Learned estimates of DFT results for real and hypothetical materials.

[ML-r²SCAN] Lu3Pa6Fe15Sb8N9 (space group I4/mmm): enthalpy of formation = -0.76 eV/atom
[ML-r²SCAN] YNi2InN (space group I4/mmm): enthalpy of formation = -0.64 eV/atom
[ML-r²SCAN] Ti5O8 (space group Cmc21): enthalpy of formation = -3.19 eV/atom
[ML-r²SCAN] Mn4Ni15Al (space group Cmmm): enthalpy of formation = -0.24 eV/atom
[ML-r2SCAN+rVV10] Cs3Pu3Te4PbSe4 (space group Amm2): enthalpy of formation = -1.45 eV/atom
[ML-r²SCAN] Am5In3O (space group I4/mcm): enthalpy of formation = -1.00 eV/atom
[ML-r2SCAN+rVV10] La6CuAg2Te3 (space group P213): enthalpy of formation = -0.95 eV/atom
[ML-r²SCAN] CaAu2BP (space group P-3): enthalpy of formation = -0.49 eV/atom